orthorhombic ordered Li0.5Cs1.5O (#72) by ML-DFT (r2SCAN) → average phonon frequency 175 cm^-1